Compound	Symmetry	Case	Functional	Remark	Result
Hf4Si3AsTe4	Pmm2, No. 25	-	ML-r2SCAN	-	ω_p 3.46 eV
amorphous Ga24Ge28Se16S32	-	-	an ML model of a learned potential	-	volumetric mass density 4.02 g/cm^3
Ba2Y2O5	Cmce	(110) surface	ML-r2SCAN	-	r2SCAN-calculated sulfur adsorption energy ΔE_S -0.82 eV
Tc2VSi	P4/mmm, No. 123	(001) face	ML-PBEsol	-	E_vac − E_F 4.84 eV
RhMnSe2	Pmm2, No. 25	(010) face	ML-r2SCAN	-	E_vac − E_F 5.14 eV
AlRaGeN3	P21, No. 4	nitrogen monovacancy	an ML model of the study of a defect (r²SCAN, against HSE06's band edges)	further charges may be stable	defect formation enthalpy at mid-gap E_F under the growth conditions most favourable to the defect 1.61 eV
P6Fe2SnS8	P-4m2, No. 115	-	ML-HSE06	-	estimated band-gap energy 1.56 eV
4H-SiC channel with an amorphous Si0.7Mg0.3O1.03N0.44 dielectric	-	-	ML-r²SCAN with hybrid band edges	a learned potential made the glass; this method failed a lab check	CBO (Si0.7Mg0.3O1.03N0.44 relative to 4H-SiC) 1.93 eV
LiAlO2 (lithium aluminum oxide)	P63/mmc, No. 194	-	ML-HSE06	-	optical dielectric constant 2.88
CaSrSb2S4F2	P21, No. 4	-	ML-HSE06	-	estimated band-gap energy 1.69 eV
Ga8Cu5Mg	I-4, No. 82	-	ML-r2SCAN	-	ω_p 4.56 eV
MgCuTiO4	P-1	-	ML-r²SCAN+U	-	m_e* 6.1 m_0
ScAgP2Se6	P-31c, No. 163	sulfur on the phosphorus site	ML-DD-RSH-CAM	further charges may be stable	E(1+/0) - E_VBM 1.33 eV
PdGeSeS2	C2/m	-	ML-r2SCAN	-	hole effective mass m_p* 1.28 m_0
Ti8Ge2C3S3	P-3m1, No. 164	-	ML-r2SCAN	-	estimated band-gap energy 0.00 eV
ScDyS3	Pnma, No. 62	-	ML-r2SCAN	without LO-TO splitting	maximum zone-center phonon frequency (no LO-TO splitting) 366 cm-1
NdOBr (neodymium oxybromide)	P4/nmm, No. 129	-	ML-HSE06	4f levels left out	estimated band-gap energy 5.65 eV
Sm5Cu11Zn4	I4/m	-	ML-r2SCAN	-	K_0 91 GPa
SrCeN2(10-14) with a SiTe2(10-10) overlayer	-	-	ML-r²SCAN+rVV10	this method failed a lab check	interface separation energy 0.79 J/m2
amorphous Sr63Si32Sc5 oxide	-	-	ML-HSE06	a learned potential made the glass	estimated E_g including tail states 4.87 eV
(PH4)Br·3HF	R3	F migration by the interstitial mechanism, charge: -1, path: the easiest	ML-HSE06 on a learned potential's paths	-	migration energy 0.19 eV
Be4BP	P-62m, No. 189	-	ML-r2SCAN	-	ω_p 3.20 eV
V4ZrO12	I41/acd, No. 142	-	ML-r2SCAN	-	K_0 59 GPa
V2La	Fd-3m, No. 227	(111) face	ML-RPBE	-	E_ad of O using RPBE -2.67 eV